Estimates for ideal, clean interfaces

Sn(101)/Ba2ZnSb2(011) interface
functional: ML-predicted r2SCAN+rVV10
remark: this method failed a lab check: work of separation
ideal work of separation (W_sep): 0.91 J/m²

Cr(100)/hexagonal Co(10-11) interface
functional: ML-predicted r2SCAN+rVV10
ideal work of separation (W_sep): 4.33 J/m²

scheelite-type HfGeO4(112) covered by K(110)
functional: ML-predicted r2SCAN+rVV10
remark: this method failed a lab check: a work of adhesion's change between two substrates
separation work: 1.37 J/m²

In2O3(11−20) (corundum type) covered by CuAu(101)
functional: ML-predicted r2SCAN+rVV10
remark: this method failed a lab check: a work of adhesion's change between two substrates
separation work: 1.19 J/m²

ZrRh3(110)/Zr(10-11) interface
functional: ML-predicted r2SCAN+rVV10
ideal work of separation (W_sep): 5.32 J/m²

cubic PbTiO3(110)/AgBr(100) interface
functional: ML-predicted r2SCAN+rVV10
ideal work of separation (W_sep): 0.48 J/m²

Al-ended 211 MAX-type Ti2AlN(0001) covered by Ir(111)
functional: ML-predicted r2SCAN+rVV10
remark: this method has passed no lab check, and failed one on pairs that react
separation work: 4.81 J/m²

ZrSi2(021)/hexagonal NbN(10-12) interface
functional: ML-predicted r2SCAN+rVV10
ideal work of separation (W_sep): 3.25 J/m²

CoGe2(110)/Cr2AlC(10-10) interface
functional: ML-predicted r2SCAN+rVV10
ideal work of separation (W_sep): 2.54 J/m²

Al(111)/NaCl(100) interface
functional: ML-predicted r2SCAN+rVV10
remark: this method failed a lab check: work of separation
ideal work of separation (W_sep): 0.25 J/m²

ScTe(10-10)/InS(010) interface
functional: ML-predicted r2SCAN+rVV10
remark: this method failed a lab check: work of separation
ideal work of separation (W_sep): 0.96 J/m²

DyH2(111)/Ba3P4(010) interface
functional: ML-predicted r2SCAN+rVV10
remark: this method failed a lab check: work of separation
ideal work of separation (W_sep): 0.92 J/m²

AuSn(0001)/Ni3P(110) interface
functional: ML-predicted r2SCAN+rVV10
ideal work of separation (W_sep): 2.09 J/m²

molybdenum disilicide-type WSi2(110) covered by Ni(111)
functional: ML-predicted r2SCAN+rVV10
remark: this method has passed no lab check, and failed one on pairs that react
separation work: 4.5 J/m²

Nb(111)/TaIr3(111) interface
functional: ML-predicted r2SCAN+rVV10
ideal work of separation (W_sep): 4.5 J/m²

Cu3Al(021)/AcOBr(001) interface
functional: ML-predicted r2SCAN+rVV10
remark: this method failed a lab check: work of separation
ideal work of separation (W_sep): 0.31 J/m²

SrAg5(10-10)/TaBO4(110) interface
functional: ML-predicted r2SCAN+rVV10
remark: this method failed a lab check: work of separation
ideal work of separation (W_sep): 1.21 J/m²

TaB2(10-12)/Ta2C(10-10) interface
functional: ML-predicted r2SCAN+rVV10
ideal work of separation (W_sep): 5.56 J/m²

Y2C(0001)/FeAl3Si2(001) interface
functional: ML-predicted r2SCAN+rVV10
ideal work of separation (W_sep): 2.68 J/m²

MgAu(100)/Ba5Sb4(100) interface
functional: ML-predicted r2SCAN+rVV10
remark: this method failed a lab check: work of separation
ideal work of separation (W_sep): 1.54 J/m²

Co2B(101)/Cu(100) interface
functional: ML-predicted r2SCAN+rVV10
ideal work of separation (W_sep): 3.66 J/m²

Ba3SnO(100)/SrHg(110) interface
functional: ML-predicted r2SCAN+rVV10
ideal work of separation (W_sep): 1.13 J/m²

P42/mnm RuO2(110) on Fm-3m NaI(100)
functional: ML-predicted r2SCAN+rVV10
remark: this method failed a lab check: work of separation
ideal work of separation (W_sep): 0.6 J/m²

Pnma IrGe(001) on Fm-3m ScSe(100)
functional: ML-predicted r2SCAN+rVV10
ideal work of separation (W_sep): 1.95 J/m²

hexagonal La(0001)/NbRu(111) interface
functional: ML-predicted r2SCAN+rVV10
ideal work of separation (W_sep): 3.72 J/m²

TiAl(101)/Mg3NF3(100) interface
functional: ML-predicted r2SCAN+rVV10
remark: this method failed a lab check: work of separation
ideal work of separation (W_sep): 1.03 J/m²

Pnnm NiSb2(010) on Fd-3m La2Zr2O7(110)
functional: ML-predicted r2SCAN+rVV10
remark: this method failed a lab check: work of separation
ideal work of separation (W_sep): 0.72 J/m²

CsHgF3(100)/SnO2(100) interface
functional: ML-predicted r2SCAN+rVV10
ideal work of separation (W_sep): 1.18 J/m²

I-42m V3S(110) on I4/mmm OsAl2(001)
functional: ML-predicted r2SCAN+rVV10
remark: this method failed a lab check: work of separation
ideal work of separation (W_sep): 3.31 J/m²

ScSb(100)/PtAl(110) interface
functional: ML-predicted r2SCAN+rVV10
ideal work of separation (W_sep): 1.9 J/m²

Zr5Si3(10-10)/Cr5B3(001) interface
functional: ML-predicted r2SCAN+rVV10
ideal work of separation (W_sep): 5 J/m²

FeAl3Si2(001)/SrNb4O6(001) interface
functional: ML-predicted r2SCAN+rVV10
ideal work of separation (W_sep): 2.05 J/m²